Estimates for ideal, clean interfaces

1. Ru2Si(100) (Pnma)/BaBr2(001) (Pnma) interface: ML-r2SCAN+rVV10 (remark: this method failed a lab check: work of separation) work of separation 0.91 J m⁻²
2. I4/mmm ZrAl3(101) on Fm-3m SrF2(110): ML-r2SCAN+rVV10 (remark: this method failed a lab check: work of separation) work of separation 0.58 J m⁻²
3. MoB2(10-14) (R-3m)/TaGe2(10-11) (P6222) interface: ML-r2SCAN+rVV10 work of separation 2.72 J m⁻²
4. CeO2(110)–Cu3Au(111) interface: ML-r2SCAN+rVV10 (remark: this method failed a lab check: a work of adhesion's change between two substrates) work of separation 1.18 J m⁻²
5. Ti2O3(11-20) (R-3c)/KCl(100) (Fm-3m) interface: ML-r2SCAN+rVV10 (remark: this method failed a lab check: work of separation) work of separation 0.51 J m⁻²
6. C2/m Nb6C5(021) on Fm-3m Yb(100): ML-r2SCAN+rVV10 work of separation 2.26 J m⁻²
7. Mo(111) (Im-3m)/MgPd(110) (Pm-3m) interface: ML-r2SCAN+rVV10 work of separation 2.94 J m⁻²
8. I4/m Hf5Te4(100) on P2/c InNbO4(110): ML-r2SCAN+rVV10 (remark: this method failed a lab check: work of separation) work of separation 1.7 J m⁻²
9. F-43m BP(111)B on Fm-3m Na2O(111): ML-r2SCAN+rVV10 work of separation 1.38 J m⁻²
10. LaMg3(100) (Fm-3m)/Ca3Ti2O7(100) (Cmc21) interface: ML-r2SCAN+rVV10 (remark: this method failed a lab check: work of separation) work of separation 1.53 J m⁻²
11. TaS2(0001) (P63/mmc)/KYS2(0001) (R-3m) interface: ML-r2SCAN+rVV10 (remark: this method failed a lab check: work of separation) work of separation 0.41 J m⁻²
12. Cmmm Ta5B6(111) on P-6m2 NbN(10-10): ML-r2SCAN+rVV10 work of separation 2.6 J m⁻²
13. Fm-3m NbN(100) on P4/mmm BaNb4O6(001): ML-r2SCAN+rVV10 work of separation 1.28 J m⁻²
14. Pd(001) on Mo2C(110) (ζ-Fe2N structure): ML-r2SCAN+rVV10 (remark: this method has passed no lab check, and failed one on pairs that react) work of separation 4.21 J m⁻²
15. ScPt3(110) (Pm-3m)/ScAl3(110) (Pm-3m) interface: ML-r2SCAN+rVV10 work of separation 5.57 J m⁻²
16. Al-terminated V2AlC(0001)–Ti(0001) interface: ML-r2SCAN+rVV10 (remark: this method has passed no lab check, and failed one on pairs that react) work of separation 4.18 J m⁻²
17. YAg(110) (Pm-3m)/Nb5Ge3(211) (I4/mcm) interface: ML-r2SCAN+rVV10 work of separation 2.58 J m⁻²
18. I-4 Cu2ZnGeTe4(100) on F-43m CdS(100): ML-r2SCAN+rVV10 work of separation 1.46 J m⁻²
19. HfB12(111) (Fm-3m)/Ti3O(0001) (P-31c) interface: ML-r2SCAN+rVV10 work of separation 8.7 J m⁻²
20. CaMoO4(112)–Nb(110) interface: ML-r2SCAN+rVV10 (remark: this method failed a lab check: a work of adhesion's change between two substrates) work of separation 2.02 J m⁻²
21. LiCl(001)–Ni(111) interface: ML-r2SCAN+rVV10 (remark: this method failed a lab check: a work of adhesion's change between two substrates) work of separation 0.5 J m⁻²
22. Sr2NI(10-14) (R-3m)/LaScO3(111) (Pnma) interface: ML-r2SCAN+rVV10 work of separation 0.96 J m⁻²
23. MgGeN2(100) (Pna21)/Si(111) (Fd-3m) interface: ML-r2SCAN+rVV10 work of separation 2.67 J m⁻²
24. Ti2N(101)–Mg(0001) interface: ML-r2SCAN+rVV10 (remark: this method has passed no lab check, and failed one on pairs that react) work of separation 2.07 J m⁻²
25. Sb2Te3(0001) (R-3m)/Sb2Te2Se(0001) (R-3m) interface: ML-r2SCAN+rVV10 work of separation 0.33 J m⁻²
26. Fe2B(101) (I4/mcm)/BaNb7O9(001) (P4/mmm) interface: ML-r2SCAN+rVV10 work of separation 1.79 J m⁻²
27. Ni(110) (Fm-3m)/Ni3Sn4(20-1) (C2/m) interface: ML-r2SCAN+rVV10 work of separation 3.21 J m⁻²
28. P6/mmm TaB2(10-11) on Pm-3m TmMg(110): ML-r2SCAN+rVV10 work of separation 3 J m⁻²
29. P-3m1 Ta2C(01-11) on P21/c As2Se3(010): ML-r2SCAN+rVV10 (remark: this method failed a lab check: work of separation) work of separation 1.99 J m⁻²
30. Nb(110) (Im-3m)/Cu3NbSe4(110) (P-43m) interface: ML-r2SCAN+rVV10 (remark: this method failed a lab check: work of separation) work of separation 1.87 J m⁻²
31. Co2MnGe(111) (Fm-3m)/PbI2(0001) (P63mc) interface: ML-r2SCAN+rVV10 (remark: this method failed a lab check: work of separation) work of separation 0.65 J m⁻²
32. Os(0001) (P63/mmc)/W2B(001) (I4/mcm) interface: ML-r2SCAN+rVV10 work of separation 6.32 J m⁻²